Surrogate-model predictions

formula, theory, remark, work of separation [J/m²]
R-3m HgIn(10-14) on Pnma Co2Si(101), ML-estimated r2SCAN+rVV10, -, 2.35
lithium antimonide (111) [Fm3̄m] on top of barium titanate (210) [P4mm], ML-estimated r2SCAN+rVV10, -, 1.51
Nb₃S₄(101̄0) [P6₃/m] on top of Nb₃Se₄(101̄0) [P6₃/m], ML-estimated r2SCAN+rVV10, -, 2.04
dimolybdenum nitride (001) [I4₁/amd] on top of SrMg₂As₂(101̄1) [P3̄m1], ML-estimated r2SCAN+rVV10, this method failed a lab check: work of separation, 1.34
tin dioxide (100) [P4₂/mnm] on top of VFeSb(110) [F4̄3m], ML-estimated r2SCAN+rVV10, -, 2.38
RbTbSe₂(112̄0) [R3̄m] on top of BaHfN₂(001) [P4/nmm], ML-estimated r2SCAN+rVV10, -, 0.66
scandium trialuminide (100) [Pm3̄m] on top of titanium aluminum carbide 312 (0001) [P6₃/mmc], ML-estimated r2SCAN+rVV10, -, 3.83
molybdenum disilicide (001) [I4/mmm] on top of molybdenum(110) [Im3̄m], ML-estimated r2SCAN+rVV10, -, 4.63
P63/mmc Co(10-10) on Fddd RuGa2(001), ML-estimated r2SCAN+rVV10, this method failed a lab check: work of separation, 3.72
zirconium monogermanide (010) [Pnma] on top of Ru₂B₃(101̄1) [P6₃/mmc], ML-estimated r2SCAN+rVV10, -, 3.59
cadmium telluride (100) [F4̄3m] on top of Ag₂SiS₃(001) [P2₁/c], ML-estimated r2SCAN+rVV10, -, 0.63
cadmium bromide (0001) [P6₃mc] on top of yttrium tantalate (010) [P2/c], ML-estimated r2SCAN+rVV10, -, 0.27